A fitted model's guesses for possibly hypothetical materials (not first-principles results)

formula & space group & system & theory & remark & VBM depth below vacuum [eV] \\
\hline
Rb2SeF6(10-11) slab & No. 164 & from the bulk band edges & ML-HSE06 & - & 7.06 \\
Cs2NaAlF6(10-11) slab & No. 166 & from the bulk band edges & ML-HSE06 & - & 7.85 \\
AgAl5Te8(110) slab & No. 111 & from the bulk band edges & ML-HSE06 & - & 5.57 \\
RbYTe2(0001) slab & No. 166 & from the bulk band edges & ML-r2SCAN+rVV10 & - & 1.72 \\
GaSb3O6(021) slab & No. 9 & from the bulk band edges & ML-HSE06 & - & 6.49 \\
LaInO3(010) slab & No. 62 & from the bulk band edges & ML-HSE06 & - & 6.16 \\
Zn2Cd2Ga3B3O13(001) slab & No. 119 & from the bulk band edges & ML-r2SCAN & - & 6.44 \\
BaIn2SO(331) slab & No. 43 & from the bulk band edges & ML-HSE06 & - & 4.04 \\
CaBe3Se4(001) slab & No. 115 & from the bulk band edges & ML-HSE06 & - & 4.17 \\
SrCaPb2O6(010) slab & No. 31 & from the bulk band edges & ML-HSE06 & - & 7.19 \\
Ag2VF6(100) slab & No. 136 & from the bulk band edges & ML-r2SCAN+U & - & 6.97 \\
BaSrBe4N4(112) slab & No. 123 & from the bulk band edges & ML-r2SCAN & - & 3.37 \\
SrMnO3(11-20) slab & No. 194 & from the bulk band edges & ML-r2SCAN+U & - & 6.41 \\
Nd2Te3(301) slab & No. 62 & from the bulk band edges & ML-r2SCAN+rVV10 & 4f levels left out & 4.90 \\
Sr2Ag2CdO2Se2(110) slab & No. 139 & from the bulk band edges & ML-HSE06 & - & 5.01 \\
Sr2YPaP4 & P2/m & (111) surface, from the bulk band edges & ML-HSE06 & - & 4.13 \\
InGa3GeO7(11-20) slab & No. 143 & from the bulk band edges & ML-HSE06 & - & 6.76 \\
SrSnS3 & Cmcm & (011) surface, from the bulk band edges & ML-HSE06 & - & 6.89 \\
RaY2O4(012) slab & No. 25 & from the bulk band edges & ML-HSE06 & - & 5.17 \\
Au2LaO4 & C2/c & (100) surface, from the bulk band edges & ML-HSE06 & - & 5.78 \\
ZrF4·3H2O(001) slab & No. 2 & from the bulk band edges & ML-r2SCAN+rVV10 & - & 8.60 \\
MgSnGeO5(010) slab & No. 15 & from the bulk band edges & ML-HSE06 & - & 8.77 \\
Lu2Ti2O7(010) slab & No. 36 & from the bulk band edges & ML-HSE06 & - & 8.12 \\
Ca4NiO5(001) slab & No. 12 & from the bulk band edges & ML-HSE06 & - & 4.81 \\